Surrogate-model predictions

4H-SiC [P63mc], S on C's site next to interstitial Fe by estimated HSE06 (remark: shallow levels aren't counted) => transition level above valence band (+2/+1) 2.25 eV